At the ML-r²SCAN level, K2Ca2(CO3)3 (R3, rhombohedral) shows a maximum thin-film energy harvesting figure of merit of 5.76 GPa.
According to ML-r2SCAN+rVV10, the (021) surface of C14H18O12S2Zn (P-1) (from the bulk band edges) has an electron affinity χ of 3.51 eV.
At the ML-r2SCAN+rVV10 level, Np2TaSe6 (C2/m, monoclinic) shows a ratio of absorption cross-section to particle volume for a small sphere suspended in water at wavelengths of 700 to 1350 nm of 4.72 μm²/μm³.
At the ML-r²SCAN level, scheelite erbium orthovanadate shows a K/μ of 2.44.